Properties predicted by machine learning for known or invented materials:

According to ML-DFT (r2SCAN), monoclinic ZrAgSi2O7 (space group C2) has a conduction-band effective mass of 8.2 m0.
According to ML-r2SCAN+U+rVV10, monoclinic Co2MnLi3K4Cs2Cl18 (space group C2/m) has a conduction-band effective mass of 7.3 m0.
At the ML-DFT (r2SCAN) level, orthorhombic RbCu2F6 (space group Pnnm) shows a conduction-band effective mass of 5.7 m0.
At the ML-HSE06 with spin-orbit coupling where it matters, over all directions level, chalcopyrite MgGeSb2 (carriers: electrons) shows a conduction-band effective mass of 0.187 m0.